Machine-learning estimates for real and hypothetical materials:

Calculations on Pd2Ga on Si(111), with segregated Ca with ML-r²SCAN yield an areal energy density of the interface of -0.04 J m-2.
With ML-r²SCAN, we obtain for Hf on Ga2AsSb(110) an areal energy density of the interface of -0.50 J m-2.